Estimates for ideal, clean interfaces

Pd(001)/Ti-terminated Ti2AlN(0001) (211 MAX structure) interface; ML-r2SCAN+rVV10 (remark: this method has passed no lab check, and failed one on pairs that react); work of separation 5.7 J/m²